Surrogate-model predictions

{"compound": "3C-SiC", "system": "Pᵢ diffusion, q = 0", "method": "ML-estimated r2SCAN meta-GGA", "migration barrier [eV]": 1.46}
{"compound": "bixbyite In₂O₃", "system": "Brᵢ diffusion, q = +3", "method": "ML-r2SCAN meta-GGA", "migration barrier [eV]": 1.46}
{"compound": "monoclinic HfO₂", "system": "Nᵢ diffusion, q = +3", "method": "surrogate r2SCAN meta-GGA", "migration barrier [eV]": 1.84}
{"compound": "anatase TiO₂", "system": "vacancy-assisted diffusion of substitutional Fe on Ti sites, q = -5", "method": "ML-r2SCAN meta-GGA", "migration barrier [eV]": 2}
{"compound": "Al2O3", "space_group": "R-3c", "system": "Sn migration by the interstitial mechanism, corundum, charge +2", "method": "ML-r2SCAN meta-GGA", "migration barrier [eV]": 2.59}